Values estimated by a neural network for possibly hypothetical materials

ML-r2SCAN+U and HSE06 gives Cr2V3O8 (C2/m) a static εr of 14.8.

ML-r²SCAN gives RbClF4 (P-421m) a static εr of 5.83.

ML-r²SCAN gives BeSrO2 (P3121) a static εr of 10.4.

ML-r2SCAN+U and HSE06 predicts that Re2Cu3O10 (R-3m) has a static εr of 5.25.

ML-r²SCAN gives beta-magnesium sulfate a static εr of 6.8.

ML-r²SCAN gives Ti2Ca2Ba3N6 (C2/c) a static εr of 19.6.

ML-r²SCAN gives LaAg9PH3S7 (P21/m) a static εr of 15.7.

ML-r2SCAN and r2SCAN+rVV10 predicts that AgAlGeSe4 (Pm) has a static εr of 9.1.